compound  space group  theory  result
LiBr(100) on an AlP(110) substrate  -  ML-r²SCAN+rVV10 with HSE06 band edges  conduction offset (film less substrate) 1.91 eV
monoclinic C$_{5}$H$_{5}$AgO$_{4}$  #4  ML-r²SCAN+rVV10  longitudinal sound speed 3.28 km/s